Neural-network predictions for possibly hypothetical materials (not first-principles results):

| Formula | Space group | Functional | Result |
|---|---|---|---|
| sodium mercury vanadium oxide NaHgVO4 | P2_1 | ML-r2SCAN shifted to the HSE06 gap | refractive index at 589 nm 2.07 |
| lithium rhodium fluoride Li3RhF6 | R-3 | ML-r2SCAN + spin-orbit coupling | conduction spin splitting coefficient α 0.0000 eV Å |